# Machine-learning estimates for materials that may not exist (not first-principles results)

With ML-r2SCAN meta-GGA, we obtain for Ba6Mg2Bi3AsSe2 (space group P-62c) a predicted band gap of 0.96 eV.
Calculations on Lu3HfMg3CoO11 (space group #36) with ML-r2SCAN+U yield a bulk modulus of 158 GPa.
With ML-r2SCAN+rVV10 with HSE06 band edges, we obtain for Pn-3m SiC2N4(100) on Amm2 La4O4Se3(110) a valence offset (film less substrate) of -1.58 eV.
With ML-r2SCAN+rVV10, we obtain for CuAu(101)/MoC(10−10) (tungsten carbide structure) (remark: this method failed a lab check) a work of separation of 2.95 J/m².
Calculations on NaH3P2O6 (space group P-1) with ML-HSE06 hybrid DFT yield a predicted band gap of 7.66 eV.
Calculations on zinc metastannate (space group #148) with ML-r2SCAN meta-GGA yield a static permittivity of 13.7.
With ML-r2SCAN meta-GGA, we obtain for a neutral vacant W site (VW) in Sc2WRe3 (space group #194) (W-rich regime) a defect formation energy of 3.37 eV.
With ML-r2SCAN+U and HSE06, we obtain for Ta2NbCoAgO9 (space group #1) a static permittivity of 44.4.
Calculations on single-layer WSi2N4 in contact with Pb(110) with ML-r2SCAN+rVV10 with HSE06 band edges (remark: this method failed a lab check) yield an electron barrier of 0.63 eV.
With ML-r2SCAN meta-GGA, we obtain for a (110)-oriented surface of LaRhSi (space group #198) a work function of 2.69 eV.
Calculations on glassy TiO2-doped GeO2 (23 mol% TiO2) with ML-r2SCAN+rVV10 (remark: a learned potential made the glass) yield a formation energy of -2.06 eV/atom.
With ML-r2SCAN with HSE06 band edges, we obtain for VSi2 in contact with 3C-SiC(100) (remark: this method failed a lab check) an electron barrier of 0.40 eV.